Source of all values: a machine-learned model estimating the named method's output, not calculations or measurements. Some random noise has been added.

For the relaxed work of separation (cost per unit area of detaching the film, with the impurity on the more favourable face) of Al(111) in contact with ε-TaN-structured TaN(11-20) across an interface containing 13.8 O atoms per square nanometre (remark: not checked against measurements), ML-estimated DFT-r2SCAN yields about 1.44 J m⁻².
The table lists the ML-estimated DFT-HSE06 binding energy (positive if they attract) (between neutral defects) for the (Be(Si)–Hf(Si)) defect complex in elemental silicon (Si) as 1.2 eV.
The ML-estimated DFT-HSE06 data give the E_b (neutral defects, > 0 is attractive) for a vacancy of Te next to interstitial Hf in zinc-blende CdTe (F-43m) as 1.7 eV.
Here the relaxed separation work (lower of the values for leaving the impurity on the film or on the substrate) for Cu(111)/WO₃(010) with B at 0.15 monolayer coverage between film and substrate (remark: not checked against measurements) is given by ML-estimated DFT-r2SCAN as 0.6 J m⁻².
In the ML-estimated DFT-HSE06 description of the Sb–Bi complex (Sb(Si)–Bi(Si)) in silicon-I, the association energy (positive means attraction) for neutral pair from neutral constituents is 0.3 eV.
Property: interstitial trapping energy (energy before capture minus energy after, neutral charge states throughout); system: a vacancy whose nearest neighbours include one N in Ge with an extra B atom between lattice sites attached; ML-estimated DFT-HSE06 value: about 4.3 eV.
The ML-estimated DFT-r2SCAN number for the dopant segregation energy (best interface site relative to the semiconductor interior, negative if the interface is preferred) of an extra Sc atom between lattice sites placed at the Nb₆C₅-on-Si(111) interface (remark: an idealized interface) is -2.65 eV.
For the Hᵢ-Moᵢ associate in cubic calcium difluoride, the ML-estimated DFT-HSE06 binding energy (positive if they attract) (between neutral defects) is 1.1 eV.
Applied to interstitial B next to interstitial Sc in rhombohedral LaAlO3 (R-3c), ML-estimated DFT-HSE06 gives the E_bind (energy cost of separating the pair) for neutral defects as about 1.51 eV.
The predicted binding energy of the complex (neutral defects, positive if bound) for Ag on Mg's site next to Cl on O's site in MgO (Fm-3m), using ML-estimated DFT-HSE06, is 6.2 eV.
ML-estimated DFT-HSE06 puts the E_bind (isolated defects minus complex) for neutral pair from neutral constituents for the Hf interstitial adjacent to substitutional Mg (Hf_{i}–Mg_{Ge}) in α-germanium at 1.8 eV.
We consider a complex of one vacancy and two N and two Sn on adjoining lattice sites in diamond-cubic germanium, for which the ML-estimated DFT-HSE06 total association energy (energy released when the vacancy and all dopants come together, all species neutral) is 4.10 eV.
Property: film-substrate work of separation (including relaxation, with the impurity remaining on the surface where it is more stable); system: Ru(0001) in contact with corundum-structured In₂O₃(0001) across an interface containing 1.3e15 Mn atoms per square centimetre (remark: this method failed a lab check: a work of adhesion's change between two substrates); ML-estimated r2SCAN+rVV10 value: 4.1 J m⁻².
According to ML-estimated r2SCAN+rVV10, the relaxed interfacial work of separation for NiAl(110) on CoSi₂(110) with 0.32 ML of Cl where the two meet (remark: this method has passed no lab check, and failed one on pairs that react) equals about 0.3 J m⁻².
The table lists the ML-estimated DFT-r2SCAN best-site segregation energy for Zn substituting for Si at the interface of Zn on Si(001) (remark: an idealized interface) as about -1.8 eV.
[ML-estimated DFT-HSE06] The incremental binding energy (separate cluster and interstitial minus the combined complex, all neutral) for a single Pd interstitial added to the vacancy-dopant cluster NV in diamond-cubic germanium is about 3.30 eV.
The ML-estimated DFT-HSE06 number for the binding energy (positive if they attract) (between neutral defects) of a calcium–lithium defect pair (Ca(C)–Li(i)) in diamond (C) is 4.6 eV.
If ML-estimated DFT-r2SCAN is used for the Co_i defect at the interface of Si(001) with an overlayer of HfGe (remark: an idealized interface), the resulting best-site segregation energy is -2.5 eV.
